1. Sc₃IrGa₃Bi₂ (No. 164): ML-r2SCAN compression modulus 75 GPa
2. CaCu₄In (No. 65): ML-r2SCAN compression modulus 91 GPa